At the ML-r2SCAN level, W₅Nd₁₂C₁₅ in P6̄2m, #189 shows a reflectance (dip in reflectance) of 38 %.